These calculated values have been blurred a little, so none is exact

When Ca on Hf's site next to Ti on Hf's site in monoclinic HfO2 (P21/c) is calculated with approximate HSE (remark: the host may rearrange around Ca_Hf–Ti_Hf(0)), the charge-state transition level (0/-2) referenced to the VBM is 1.33 eV.